# Machine-learning estimates for possibly hypothetical materials (not simulated directly)

R-3m RbLuSe2(0001) on Pbcn BiVO4(010)
functional: ML-r2SCAN+rVV10
remark: this method failed a lab check
work of separation: 0.40 J/m²

Zn<sub>15</sub>Ag<sub>2</sub>Te<sub>3</sub>S<sub>13</sub> in P2<sub>1</sub>
functional: ML-HSE06
estimated band gap: 2.41 eV

SmTiO<sub>2</sub>N in P2<sub>1</sub>, N<sub>i</sub>
functional: ML-r2SCAN with HSE06 band edges
remark: further charges may be stable; 4f levels left out
transition level above valence band (+1/0): 1.40 eV

LiZr<sub>2</sub>N<sub>3</sub> in Cmc2<sub>1</sub>, Pr<sub>Li</sub>, at the chemical potential limit most favorable to the defect
functional: ML-r2SCAN with HSE06 band edges
remark: further charges may be stable
formation energy with Fermi level in mid gap: 0.19 eV

Sc2Se2S in Imm2
functional: ML-r²SCAN
mean lattice thermal conductivity with one isotope of each element at 300 K by the Boltzmann equation in r2SCAN: 6.9 W/(m K)

Ag<sub>2</sub>Ga<sub>2</sub>Te<sub>3</sub>Se in C2
functional: ML-r2SCAN+rVV10
remark: without LO-TO splitting
highest zone-center phonon frequency: 230 cm⁻¹

amorphous Al71Mg21Ta8 oxide
functional: an ML model of a learned potential
density: 3.55 g/cm³

KNa<sub>3</sub>Mg<sub>2</sub>H<sub>4</sub>Br<sub>4</sub> in P-1
functional: ML-r2SCAN+rVV10
hole mass: 3.4 m_e

RbBi(PO<sub>4</sub>)<sub>2</sub> in P-1
functional: ML-HSE06
estimated band gap: 2.92 eV

YIr contact on ZnO(000-1)
functional: ML-r2SCAN with HSE06 band edges
remark: this method failed a lab check
electron barrier: 0.05 eV

MnB<sub>2</sub>O<sub>2</sub>S<sub>2</sub> in C2
functional: ML-r²SCAN
mean electron effective mass: 1.83 electron masses

Cl₅K₂Pr in Pnma, #62
functional: ML-r2SCAN+rVV10
hole mass: 5.7 m_e

Hf5Si3 on CdTe(001)
functional: ML-r²SCAN
interface energy: 0.50 J/m²

Li<sub>3</sub>In<sub>7</sub>As<sub>8</sub>(100) in I-4m2
functional: ML-r2SCAN+rVV10
ionization potential: 4.85 eV

Ba<sub>2</sub>Be(BO<sub>3</sub>)<sub>2</sub> in C2/m, Si<sub>B</sub>
functional: ML-HSE06
remark: further charges may be stable
transition level above valence band (+1/0): 3.62 eV

monolayer MoSe2 on ZrSiS
functional: ML-r2SCAN+rVV10
unrelaxed work of separation: 0.30 J/m²

Se(10-10) (P3<sub>1</sub>21) on top of CdS(110) (F-43m)
functional: ML-r2SCAN+rVV10 with HSE06 band edges
valence offset (film less substrate): 0.90 eV

Bi<sub>4</sub>Ge<sub>3</sub>Se<sub>6</sub>O<sub>6</sub> in R3c
functional: ML-r²SCAN
formation energy: -0.93 eV per atom

Sr<sub>2</sub>TiO<sub>4</sub> in P2<sub>1</sub>/c, strontium vacancy hopping, ion charge: 2, path: the easiest
functional: ML-r2SCAN on a learned potential's paths
migration barrier: 1.66 eV

LuVSi(001) in P4/nmm
functional: ML-r²SCAN
adsorption energy of S by r2SCAN: -2.98 eV

SrNiS<sub>2</sub> in P4/nmm
functional: ML-HSE06
estimated band gap: 1.08 eV

W<sub>5</sub>Pd<sub>4</sub>Se in I-4m2, V<sub>W</sub><sup>×</sup>, under tungsten-rich conditions
functional: ML-r2SCAN+rVV10
formation energy: 1.84 eV

CsSH in P2<sub>1</sub>/m
functional: ML-HSE06
formation energy: -0.84 eV per atom

AcSi<sub>3</sub> in P6<sub>3</sub>/mmc
functional: ML-r²SCAN
formation energy: -0.33 eV per atom